Machine-learning estimates, not calculations

ML-estimated HSE run on HZO (space group Pc), defect pair of a Ta atom occupying a Hf lattice site and an interstitial Na atom, an ordered alloy finished: pair binding energy (positive means attraction) for Ta(Hf) (q = 0) + Na(i) (q = +1) → (Ta(Hf)-Na(i)) (q = +1) = 0.18 eV
ML-HSE run on sinoite (disilicon dinitride oxide), defect pair of a C atom occupying a Si lattice site and a P atom occupying a Si lattice site (remark: shallow levels aren't counted) finished: (+/−) charge transition level above the VBM = 4.2 eV
estimated r²SCAN run on anatase titanium dioxide (space group I4_1/amd), Fe(i) diffusion, doubly positive finished: migration barrier = 0.8 eV
ML-predicted HSE run on wurtzite zinc oxide (space group P6_3mc), defect pair of an In atom occupying a Zn lattice site and a Si atom occupying an O lattice site (remark: shallow levels aren't counted) finished: (3+/+) charge transition level above the VBM = 0.47 eV
estimated HSE run on wurtzite aluminum nitride (space group P6_3mc), defect pair of a Re atom occupying an Al lattice site and an interstitial Co atom finished: pair binding energy (positive means attraction) for Re(Al) (q = +2) + Co(i) (q = +1) → (Re(Al)-Co(i)) (q = +3) = -1.06 eV
ML-estimated HSE run on cubic zinc sulfide, defect pair of a Ga atom occupying a S lattice site and an interstitial Cr atom finished: pair binding energy (positive means attraction) for neutral defects = 1.89 eV
ML-predicted r²SCAN run on fcc nickel (space group Fm-3m), diffusion of the B(Ni)-V(Ni) complex finished: migration barrier = 1.17 eV
ML-predicted r²SCAN run on InGaAs2 (space group P-4m2), Ti migration by the interstitial mechanism, ordered zinc-blende, charge +3 finished: migration barrier = 1.22 eV
surrogate HSE run on zinc-blende gallium phosphide (space group F-43m), defect pair of an As atom occupying a P lattice site and a Se atom occupying a P lattice site finished: pair binding energy (positive means attraction) for As(P) (q = 0) + Se(P) (q = +1) → (As(P)-Se(P)) (q = +1) = -0.04 eV
ML-predicted r²SCAN run on tetragonal zirconia (space group P4_2/nmc), diffusion of the Ge(Zr)-V(Zr) complex, net charge -4 finished: migration barrier = 2.83 eV
ML-predicted HSE run on ZB gallium arsenide, defect pair of a Li atom occupying a Ga lattice site and a S atom occupying an As lattice site finished: pair binding energy (positive means attraction) for Li(Ga) (q = -2) + S(As) (q = +1) → (Li(Ga)-S(As)) (q = -1) = 1.18 eV
ML-r²SCAN run on diamond-cubic silicon (space group Fd-3m), diffusion of the Re(Si)-V(Si) complex, net charge 0 finished: migration barrier = 1.89 eV
ML-estimated HSE run on 4H-silicon carbide, defect pair of a B atom occupying a C lattice site and an interstitial F atom (remark: shallow levels aren't counted) finished: (0/2−) charge transition level above the VBM = 2.07 eV
ML-estimated HSE run on baddeleyite-type hafnium oxide, defect pair of a Mg atom occupying a Hf lattice site and an interstitial Na atom finished: pair binding energy (positive means attraction) for neutral defects = 4.78 eV
surrogate HSE run on alpha-alumina, defect pair of a Ge atom occupying an Al lattice site and a Ni atom occupying an Al lattice site finished: pair binding energy (positive means attraction) for n-type limit, EF = Ec = -0.98 eV
estimated HSE run on bixbyite In2O3 (space group Ia-3), Cd on In's site next to Zn on In's site finished: pair binding energy (positive means attraction) for n-type limit, EF = Ec = -0.33 eV